Neural-network predictions (not calculations)

We ran ML-r²SCAN+rVV10 on Cd$_2$Br$_3$F (C2/m, no. 12) and found that its bulk modulus B$_0$ is 22.3 GPa. When VMnRh5Zn (C2/m) is calculated with ML-r²SCAN, the bulk modulus B$_0$ is 215 GPa. When Mg2MnSn2O8 (C2/m) is calculated with ML-r²SCAN+U, the bulk modulus B$_0$ is 138 GPa. We ran ML-r²SCAN on PaCuKS$_3$ (P1, no. 1) and found that its bulk modulus B$_0$ is 38.7 GPa. We ran ML-r²SCAN+rVV10 on CdAc$_2$Li$_2$SrAs$_4$ (P3m1, no. 156) and found that its bulk modulus B$_0$ is 55 GPa. We ran ML-r²SCAN on Hf3Zr3Sc5N12 (R-3m) and found that its bulk modulus B$_0$ is 232 GPa. When Cu$_3$Zn$_3$RbCsGe$_4$ (P4/mmm, no. 123) is calculated with ML-r²SCAN, the bulk modulus B$_0$ is 39.2 GPa. We ran ML-r²SCAN on Hf$_3$Y$_4$AsP$_2$Se$_3$ (Cmmm, no. 65) and found that its bulk modulus B$_0$ is 101 GPa. When TiNiB$_2$O$_6$ (C2/c, no. 15) is calculated with ML-r²SCAN+U, the bulk modulus B$_0$ is 211 GPa. When Cu$_4$BaGe$_2$ (Cmmm, no. 65) is calculated with ML-r²SCAN, the bulk modulus B$_0$ is 73 GPa. We ran ML-r²SCAN on Na2LaSb3O10 (P23) and found that its bulk modulus B$_0$ is 119 GPa. When SmTaO4 (C2/c) is calculated with ML-r²SCAN+rVV10, the bulk modulus B$_0$ is 161 GPa. We ran ML-r²SCAN on Zr2Au3 (I4/mmm) and found that its bulk modulus B$_0$ is 150 GPa. We ran ML-r²SCAN+U on Cr$_7$GaO$_{12}$ (R-3, no. 148) and found that its bulk modulus B$_0$ is 231 GPa. When Rb$_3$GeS$_3$ (C2/m, no. 12) is calculated with ML-r²SCAN, the bulk modulus B$_0$ is 20.7 GPa. When Ga3Ge5In (C2/m) is calculated with ML-r²SCAN, the bulk modulus B$_0$ is 62 GPa. When Zn$_3$PtTi$_2$La$_3$ (C2, no. 5) is calculated with ML-r²SCAN, the bulk modulus B$_0$ is 66 GPa. We ran ML-r²SCAN+rVV10 on U2Tl3H3S8 (P21/c) and found that its bulk modulus B$_0$ is 23.8 GPa. When AgNi$_8$ (R-3, no. 148) is calculated with ML-r²SCAN, the bulk modulus B$_0$ is 194 GPa. When CaTa3AlSnRu (R-3) is calculated with ML-r²SCAN, the bulk modulus B$_0$ is 106 GPa. When Ca2AuTa2 (C2/m) is calculated with ML-PBEsol, the bulk modulus B$_0$ is 60 GPa. When PbMnSr (P6$_3$mc, no. 186) is calculated with ML-r²SCAN, the bulk modulus B$_0$ is 38.6 GPa. We ran ML-r²SCAN on Sn$_5$Cu$_3$In$_2$Ca$_5$S$_{10}$ (Cm, no. 8) and found that its bulk modulus B$_0$ is 49.7 GPa. We ran ML-r²SCAN+U on LiTi2V3O8 (R-3m) and found that its bulk modulus B$_0$ is 166 GPa.